A fitted model's guesses for real and hypothetical materials.

[ML-r²SCAN+rVV10] amorphous TiO2–La2O3 (78 mol% TiO2, 22 mol% La2O3) (remark: a learned potential made the glass): elastic modulus (E) = 102 GPa
[an ML model of a learned potential] amorphous Ta2O5–SiO2 (55 mol% Ta2O5, 45 mol% SiO2): ρ = 5.33 g/cm³
[ML-r²SCAN] AuRh (Pm-3m), Au and Rh on each other's sites, charge: 0: antisite pair formation energy (nearby sites) = 0.27 eV
[ML-r²SCAN+U] Ba3Sn2O6 (I4/mmm), at 300 K: phonon thermal conductivity of the isotopically pure crystal = 2.21 W/m·K
[ML-r²SCAN] Hf2BeGa (P63/mmc): B0 = 117 GPa
[ML-HSE06+SOC] Ga0.9375Al0.0625P/gallium phosphide heterojunction, coherently strained to (001)-oriented AlAs (remark: this method failed a lab check): conduction band offset Ec(GaP) − Ec(Al0.0625Ga0.9375P) = 0.01 eV
[ML-GGA-PBEsol] Li-Ca-Ga compound Li3CaGa2 (No. 12): rigidity modulus = 18.7 GPa
[ML-r²SCAN on a learned potential's paths] Ac-Au-In compound Ac6AuIn2 (No. 85), migration of the Ac interstitial, path: the easiest: activation barrier for hopping = 0.33 eV
[ML-r²SCAN+rVV10] cesium strontium bromide (Cs6SrBr8) (No. 148): effective mass of holes = 11.3 m0
[ML-r²SCAN+rVV10] K2PbSnBr2Cl4(100) slab (No. 11): surface energy σ = 0.22 J/m²
[ML-r²SCAN+rVV10 with HSE06 band edges] monolayer PtTe2 on In(101) (remark: this method failed a lab check): n-type Schottky barrier height = 0.60 eV
[ML-r²SCAN] La3Ni4Al2 (C2/m): intrinsic resistivity at 300 K = 82 micro-ohm cm
[an ML model of the study of a defect (r²SCAN, against HSE06's band edges)] magnesium metagermanate (No. 63), Rh in an interstitial position (remark: further charges may be stable): E_form (mid-gap Fermi level, growth conditions favoring the defect) = 5.13 eV
[ML-r²SCAN] gallium yttrium nitride (GaYN2) (No. 156): B0 = 164 GPa
[ML-r²SCAN+rVV10] amorphous Ti59Si20N5H16 (at.%, 2.358 g/cc) (remark: a learned potential made the glass): formation energy per atom (E_form) = -0.47 eV atom⁻¹
[ML-r²SCAN] Cd3Ta on amorphous Al2O3 with 7 O/nm² between them (remark: a learned potential made the glass): ideal work of separation with unrelaxed surfaces = 2.45 J/m²
[ML-r²SCAN+rVV10 with HSE06 band edges] Im-3m K(100) on R-3c Al2O3(0001) (remark: this method failed a lab check): n-type Schottky barrier height = 2.95 eV
[ML-r²SCAN+rVV10] P4/mmm MnPd(001)/Pm-3m HfRu(111) stack (remark: this method failed a lab check): ideal work of separation (W_sep) = 4.03 J/m²
[ML-r²SCAN with hybrid band edges] a-AlLaO3 on molybdenum ditelluride monolayer (remark: a learned potential made the glass; this method failed a lab check): conduction band offset (AlLaO3 minus MoTe2) = 2.71 eV
[ML-r²SCAN+D3] amorphous Si6As6Sb7Te9S72 (at.%) (remark: a learned potential made the glass): formation energy per atom (ΔEf) = -0.10 eV atom⁻¹
[ML-r²SCAN] Ce3NiSiS7 (P63): intrinsic resistivity at 300 K = 101 micro-ohm cm
[ML-r²SCAN] hafnium magnesium scandium nitride (Hf13Mg5Sc4N24) (No. 160): ΔEf = -1.82 eV atom⁻¹
[ML-r²SCAN] CsMg(BF4)3 (No. 148): r2SCAN electronic dielectric constant = 1.86
[ML-r²SCAN+rVV10 with HSE06 band edges] Ca2TeSe (No. 166), F at the Se position (remark: further charges may be stable): (0/+) charge transition level above the VBM = 2.22 eV
[ML-r²SCAN] Cr3Ga on GaN(000-1): interface energy = 2.28 J/m²
[ML-r²SCAN] Re impurity in Ni at T = 550 K: grain boundary segregation free energy = -0.15 eV
[ML-r²SCAN] HfRh/H-terminated diamond(001) Schottky junction: interface energy = 1.79 J/m²
[ML-r²SCAN] crystalline IrW on amorphous HfO2 with 2 O/nm² between them (remark: a learned potential made the glass): ideal work of separation with unrelaxed surfaces = 2.91 J/m²
[ML-r²SCAN+rVV10] chromium(110) deposited on B-terminated aluminium diboride-type vanadium diboride (0001) (remark: this method failed a lab check): separation work = 5.18 J/m²
[ML-r²SCAN] hafnium osmium silicide (HfOsSi3) (No. 116), (111) surface plane: WF = 4.45 eV
[ML-r²SCAN+rVV10] R-3m Ti5Al2C3(0001) on Pm-3m TmIn3(111) (remark: this method failed a lab check): ideal work of separation (W_sep) = 3.15 J/m²
[ML-r²SCAN+rVV10] C13H12AgN3S2 (No. 2): effective mass of holes = 7.1 m0